Neural-network predictions for known or invented materials

Calculations on Na6CaBr8 (Fm-3m) with ML-r2SCAN+rVV10 yield an average electron effective mass of 0.35 m_0.